Values estimated by a neural network for known or invented materials (not simulated directly):

ML-r2SCAN+rVV10 shifted to the HSE06 gap run on monoclinic Tl₂IBr₂ (C2/m) finished: estimated onset above band gap = 0.166 eV